These calculated values have been blurred a little, so none is exact

| Formula | Case | Functional | Remark | Transition level above valence band (+4/+2) [eV] |
|---|---|---|---|---|
| α-Al2O3 | nearest-neighbour pair of the N_O substitutional defect and a single Ge atom replacing Al | approximate HSE06 | Ge_Al–N_O(+4) may not be converged | 0.45 |